Surrogate-model predictions for possibly hypothetical materials (not first-principles results):

crystal & functional & remark & Young's modulus [GPa] \\
\hline
amorphous As oxynitride with 85% N & ML-r2SCAN+rVV10 & a learned potential made the glass & 65 \\
amorphous Ti52As41Ta7 oxide & ML-r2SCAN+rVV10 & a learned potential made the glass & 76 \\
amorphous La64Cu19Sc17 oxide & ML-r2SCAN+rVV10 & a learned potential made the glass & 86 \\
a-W67Sb16Se17 (at.%) & ML-r2SCAN+rVV10 & a learned potential made the glass & 103 \\
a-(Al2O3)0.425(Sc2O3)0.15(ZrO2)0.236(SiO2)0.189 & ML-r2SCAN+rVV10 & a learned potential made the glass & 132 \\
amorphous Fe59Nb8P33 alloy (at.%) & ML-r²SCAN & a learned potential made the glass; the modulus is about 15% above a fully relaxed glass's & 155 \\
a-(Al2O3)0.336(TiO2)0.403(Ta2O5)0.157(HfO2)0.104 & ML-r2SCAN+rVV10 & a learned potential made the glass & 130 \\
amorphous Ti75Y7Ga5B13 alloy (at.%) & ML-r²SCAN & a learned potential made the glass; the modulus is about 15% above a fully relaxed glass's & 97 \\